tetragonal NiCaS2 (I-42d, #122) was studied in ML-DFT-r2SCAN, where its estimated band gap equals 0.58 eV. Within ML-DFT-r2SCAN, tetragonal AlCuOSe (P4/nmm, #129) is found to have an estimated band gap of 0.00 eV. Sr2CuAu3Al4 (P-4m2) was studied in ML-DFT-r2SCAN, where its estimated band gap equals 0.00 eV. triclinic Ca2Fe2C5O15 (P1, #1) was studied in ML-DFT-r2SCAN, where its estimated band gap equals 1.32 eV.